# Surrogate-model predictions for possibly hypothetical materials (not calculations)

ML-r2SCAN meta-GGA gives the (010) TiHfO4 surface in C2/c a surface energy σ of 1.0 J/m².
ML-r2SCAN meta-GGA predicts that the (-111) In3Al3Ba2Te6S4 surface in P-1 has a surface energy σ of 0.3 J/m².
ML-r2SCAN meta-GGA gives the (0001) Mo3Si2 surface in P-3m1 a surface energy σ of 2.3 J/m².
ML-r2SCAN meta-GGA predicts that the (010) VScB4 surface in Cm has a surface energy σ of 3.3 J/m².